Ge0.71875Si0.28125/AlSb0.25P0.75 heterojunction (substrate: Si0.25Ge0.75(001)); ML-HSE06 + SOC (remark: this method failed a lab check); electron barrier from Si0.28125Ge0.71875 into AlP0.75Sb0.25 -0.27 eV
Ge0.1875Si0.8125/Ge0.53125Si0.46875 heterojunction (substrate: Si0.25Ge0.75(001)); ML-HSE06 + SOC (remark: this method failed a lab check); electron barrier from Si0.8125Ge0.1875 into Si0.46875Ge0.53125 0.33 eV